Estimates, from a fitted model

Columns: ML-estimated thermal conductivity k [W m⁻¹ K⁻¹]; ML-estimated average atomic volume [Å^3]
Sr3Tb2Cd6Sb8, 1.05 29.7
Hg1.75Be0.25ZnTe3, 0.67 30.4
MnAsAg, 1.62 17.87
Zr0.952Eu0.168Ir0.98P0.9, 3.71 16.49
NaTlCl2, 0.67 27.2
VBrF8, 0.99 15.00
YPdAs (F-43m), 2.38 19.61
Br5Sb, 0.79 36.6
CuAs3 (Im-3), 4.40 21.0
Nd3CdGaSe7, 0.74 25.5
CaNi2Sn2H2O8, 3.24 10.42
Ba3Ga4O9, 3.03 16.19
Ag2SnI6O18, 0.86 15.33
Sm2Hf2S7, 1.01 21.6
KGd(WS4)2 (C2/c), 1.51 24.5
Rb2NaAu3I8, 0.364 39.2